Machine-learning estimates, not calculations

zinc blende CdTe [F-43m, no. 216], pair made of a substitutional Ga impurity at the Te site and a substitutional Y impurity at the Cd site (GaTe–YCd) by ML-estimated HSE06 => binding energy of the complex (Ga_Te′ + Y_Cd• -> (Ga_Te-Y_Cd)×, energy cost of separating the pair) 0.61 eV
3C-SiC [F-43m], Hf on Si's site next to interstitial Ni by ML-predicted HSE06 => binding energy of the complex (Hf_Si× + Ni_i•• -> (Hf_Si-Ni_i)••, energy cost of separating the pair) 0.3 eV
monoclinic ZrO2 [P21/c, no. 14], pair made of a substitutional Ca impurity at the Zr site and a vacant Zr site (CaZr–VZr) by ML-estimated HSE06 => binding energy of the complex (Ca_Zr× + Va_Zr× -> (Ca_Zr-Va_Zr)×, energy cost of separating the pair) 1.23 eV
monoclinic Ga2O3, pair made of a substitutional Ge impurity at the Ga site and a C interstitial defect (Ge_Ga–C_i) by ML-estimated HSE06 => binding energy of the complex (Ge_Ga• + C_i× + 2 e⁻ -> (Ge_Ga-C_i)′, energy cost of separating the pair) 0.18 eV
α-Al2O3 [R-3c], interstitial Cu next to interstitial H by ML-HSE06 => binding energy of the complex (neutral defects, energy cost of separating the pair) 4.07 eV
rutile SnO2 [P42/mnm, no. 136], pair made of a Li interstitial defect and a N interstitial defect (Li_i–N_i) by estimated HSE06 => binding energy of the complex (Li_i• + N_i•• -> (Li_i-N_i)•••, energy cost of separating the pair) -0.5 eV
wurtzite GaN [P63mc, no. 186], pair made of a Co interstitial defect and a H interstitial defect (Co_i–H_i) by estimated HSE06 => binding energy of the complex (Co_i• + H_i′ -> (Co_i-H_i)×, energy cost of separating the pair) 1.14 eV
ferroelectric orthorhombic HfO2, pair made of a substitutional Re impurity at the Hf site and a C interstitial defect (Re_Hf–C_i) by ML-estimated HSE06 => binding energy of the complex (Re_Hf× + C_i′′ -> (Re_Hf-C_i)′′, energy cost of separating the pair) 1.23 eV
diamond cubic Si [Fd-3m, no. 227], pair made of substitutional Au and a N interstitial defect (Au_Si–N_i) by ML-HSE06 => binding energy of the complex (Au_Si′ + N_i× -> (Au_Si-N_i)′, energy cost of separating the pair) 1.41 eV
BN [F-43m, no. 216], pair made of a substitutional Al impurity at the B site and a substitutional F impurity at the N site (AlB–FN) by surrogate HSE06 => binding energy of the complex (neutral defects, energy cost of separating the pair) 1.25 eV
alpha-SnO [P4/nmm, no. 129], pair made of a substitutional La impurity at the Sn site and a vacant Sn site (LaSn–VSn) by ML-predicted HSE06 => binding energy of the complex (neutral defects, energy cost of separating the pair) 1.73 eV
hafnon (HfSiO4), pair made of a substitutional Al impurity at the Hf site and a vacant O site (AlHf–VO) by ML-predicted HSE06 => binding energy of the complex (neutral defects, energy cost of separating the pair) 3.22 eV